Output of a DFT surrogate (not simulated directly):

At the ML-PBEsol+SOC level, Ca<sub>2</sub>PdPt<sub>2</sub> [Immm, No. 71] shows a resistivity ρ at 300 K of 18 μΩ·cm.
At the ML-DFT-r2SCAN level, CaMg<sub>4</sub>In<sub>2</sub> [P4<sub>2</sub>/mnm, No. 136] shows a resistivity ρ at 300 K of 24 μΩ·cm.
According to ML-DFT-PBEsol, NbSiSb [P4/nmm, No. 129] has a resistivity ρ at 300 K of 35 μΩ·cm.
At the ML-PBEsol+SOC level, CaZr<sub>2</sub>As<sub>3</sub> [I4/mmm, No. 139] shows a resistivity ρ at 300 K of 35 μΩ·cm.
According to ML-DFT-PBEsol, PrTiVSi<sub>3</sub> [Imm2, No. 44] has a resistivity ρ at 300 K of 80 μΩ·cm.
According to ML-DFT-r2SCAN, BaCa3Ni [Pmn21] has a resistivity ρ at 300 K of 59 μΩ·cm.
At the ML-DFT-r2SCAN level, CaZn3Si2 [C2/c] shows a resistivity ρ at 300 K of 47 μΩ·cm.
At the ML-DFT-PBEsol level, NbSmSi [P2/c] shows a resistivity ρ at 300 K of 81 μΩ·cm.